# ML estimates for materials that may not exist

According to ML-DFT (r2SCAN), LaCuZn [C2/m] has a bulk modulus of 61 GPa.